Compound  Symmetry  System  Method  Remark  Result
CeCuOS  P4/nmm  -  ML-r²SCAN  -  estimated band gap 0.35 eV
Mg (magnesium)  Im-3m  dilute Y impurity  ML-r²SCAN  -  heat of solution from its element 0.23 eV
IrO$_2$(110)–1L-ZrNCl interface  -  -  ML-r2SCAN+rVV10 with HSE06 band edges  this method failed a lab check  electron barrier 1.24 eV
silicon titanium oxynitride glass (Si$_{0.84}$Ti$_{0.16}$O$_{1.217}$N$_{0.522}$)  -  -  an ML model of a learned potential  -  density 2.67 g/cm³
Mg$_5$Al$_3$  P-1  -  ML-r²SCAN  -  energy of formation 0.02 eV per atom
Ta$_3$Se$_4$  P6$_3$/m  -  ML-r²SCAN  -  resistivity at 300 K 264 μΩ cm
Pt(001) on Hf-ended HfB2(0001) (aluminium diboride structure)  -  -  ML-r2SCAN+rVV10  this method failed a lab check  work of separation 6.35 J/m²
KNaCaCS$_4$  I2$_1$2$_1$2$_1$  -  ML-HSE06  -  estimated band gap 3.38 eV